These calculated values have been blurred a little, so none is exact.

The short answer is that the approximate r2SCAN with HSE06 band edges Schottky barrier to the valence band for MgAg on InP(001) (remark: this method failed its lab check) is 1.10 eV.
Next is BiBrTe/SnS2 bilayer, where approximate r2SCAN+rVV10 with HSE06 band edges puts the conduction-band offset (BiBrTe minus SnS2) at 0.6 eV.
The approximate HSE06 result for the energy of the highest saddle point for an impurity jump of migration of the C_N–v_N pair in wurtzite aluminium nitride (q=+2) is about 1.7 eV.
For reference, the approximate r2SCAN solute-vacancy binding energy (positive = attractive) for migration of the Ti_Nb–v_Nb pair in bcc niobium metal is about 0.2 eV.
For reference, the approximate r2SCAN energy barrier for migration within the (0 0 1) plane for Si diffusing interstitially in hexagonal lanthanum(III) oxide (q=0) is about 1.5 eV.
For reference, the approximate PBE0 charge-state transition level (2+/+) referenced to the VBM for the Ga–N complex (Ga_Al–N_i) in wurtzite aluminium nitride is about 1.19 eV.
Q: What is the approximate r2SCAN+rVV10 with HSE06 band edges conduction-band offset (CdCN2 minus LaSF) for a rhombohedral CdCN2(01-12)/PbFCl-type LaSF(001) stack? A: 1.98 eV.
Method: approximate r2SCAN; property: segregation energy per point defect; structure: a Σ5(210) grain boundary in Cu with P for its tight atom, in a 2-fold cell; value: -1.30 eV.
The approximate HSE06 metastable charge-state transition level (2+/+) referenced to the VBM for Mg on Ga's site next to a vacancy of N in wurtzite GaN (P63mc) is 0.86 eV.
We consider a cubic KHgF3(110)/cubic ZrO2(110) stack, for which the approximate r2SCAN+rVV10 with HSE06 band edges conduction-band offset (KHgF3 minus ZrO2) is about -2.99 eV.
Evaluating the E_form(vacancy) for migration of the Pt_W–v_W pair in bcc wolfram with approximate r2SCAN gives about 3.75 eV.
Within the approximate r2SCAN approximation, the partition energy ΔE (in Si − in Si0.75Ge0.25) for Ga substituting for Ge or Si at the Si/Si0.75Ge0.25(001) interface (1.66 × 10¹⁴ atoms per square centimeter) (remark: the alloy is an ordered stand-in) takes the value about 0.07 eV.
The approximate r2SCAN+rVV10 with HSE06 band edges value of the Schottky barrier to the valence band for tetragonal Pr2O2Te(103) with an α-Ti3SiC2(0001) overlayer (remark: this method failed a lab check: a barrier's change between two metals on one substrate; 4f levels left out) is 1.91 eV.
With the approximate HSE06 functional, the association energy (neutral defects, positive means attraction) for the Sn–W complex (SnIn–WIn) in indium gallium zinc oxide (#10, modeled as an ordered alloy) works out to about -0.60 eV.
